Machine-learning estimates, not calculations

{"compound": "HfO2", "space_group": "Pca21", "system": "Na on Hf's site next to Ti on Hf's site", "method": "surrogate HSE06", "remark": "shallow levels aren't counted", "transition level above valence band (+1/0) [eV]": 0.71}
{"compound": "3C-SiC", "system": "nearest-neighbor pair of a F_i interstitial and a Cl atom at an interstitial site", "method": "estimated HSE06", "pair binding energy (Cl_i(+1) + F_i(-1) → Cl_i–F_i(0)) [eV]": 1.31}